Estimates, from a fitted model

Columns: ML-estimated mean atomic volume [Å³ per atom]; ML-estimated enthalpy of formation ΔH_f [eV/atom]; ML-estimated Debye temperature [K]
Na₂Zr₄PdS₄N₄ 16.33, -1.5, 381
NaCdFeP₂O₈ 11.97, -2.2, 477
Te₀.₁Se₁.₉S₃Cl₂ 27.5, -0.18, 153
Be₂SrBO₃F₃ 11.05, -3.4, 519
KBaBe₂Fe₂O₆F 12.96, -2.5, 436
NaLi3Eu2B2S7 20.1, -1.5, 291
Ag2NiH12Se2O14 10.08, -0.9, 290
Nd₄P₅Si₄O₂₂ 12.39, -3.2, 484
CeAlPt₄ 17.51, -1.0, 255
Ag17H20F2N4O3Se 12.35, -0.23, 211
AlCr₂O₅F₇ 13.50, -2.2, 317
AgCrV2O7 12.47, -2.1, 385
Nb₁₂S₂₉ 20.1, -1.0, 291
K₂EuY₂Si₃O₁₁ 14.37, -3.3, 440
Gd₄Ga₈Si₁₅ 19.33, -0.29, 363
VAgRuO₆ (P3̄1c) 12.34, -1.3, 290
KBe₂CrO₃F₂ 12.15, -2.9, 513
C₂Au 14.39, 0.50, 258
LuOs₄Ag₂ 16.46, 0.08, 265
Ni₀.₉₄Zn₀.₀₆HOF 9.10, -1.6, 461
YAs2O4Br 16.27, -2.1, 316
NdRuSb₃ 23.8, -0.67, 239
Sr₂As₃Se₅O₁₈ 14.53, -1.5, 320
SnNbCu 17.20, -0.16, 308
AgF7Sr 14.14, -2.0, 233
H₄C₆Se₂SBr₅O 18.80, -0.05, 153
Co₁₃Y 12.47, -0.08, 412
Li₂Zr₀.₃Ru₀.₇O₃ 9.16, -2.1, 531
Sm4Co21Pd10 14.37, -0.23, 321
NiHfSb 17.40, -0.67, 284
CuHPbIO5 13.74, -0.9, 242
LiPrH₂Se₉S₂ 23.2, -0.52, 189